Calculated results with some random noise added

Crystal  Case  Method  Result
monoclinic ZrO2  one Mg atom in place of a host Zr atom next to N at a site normally held by O  approximate HSE06  energy gain upon Mg_Zr(-2) + N_O(-1) → Mg_Zr–N_O(-3) -0.23 eV
α-Al2O3  C on O's site next to Ga on Al's site  approximate HSE06  binding energy (positive if they attract) (between neutral defects) 0.68 eV
monoclinic HfO2  Y substituting for Hf adjacent to the H interstitial  approximate HSE06  pair binding energy (Y_Hf(-1) + H_i(-1) → Y_Hf–H_i(-2)) -0.04 eV
germanium  1NN complex of one Li atom in an interstitial position with one Si atom in place of a host Ge atom  approximate HSE06  neutral-state association energy 0 eV